Task: estimate the ML-r2SCAN+SOC result for BiSeBr2F5 (Pccn).
Answer: r2SCAN band gap with spin-orbit coupling 2.62 eV

Task: estimate the ML-r2SCAN+SOC result for Ag3Mo3S9(PS4) (P-1).
Answer: r2SCAN band gap with spin-orbit coupling 1.51 eV

Q: What does ML-r2SCAN+SOC give for Na2InF5 (Pnma)?
A: The r2SCAN band gap with spin-orbit coupling is 5.57 eV.

Task: estimate the ML-r2SCAN+SOC result for Ca3AlF9 (Pnma).
Answer: r2SCAN band gap with spin-orbit coupling 7.92 eV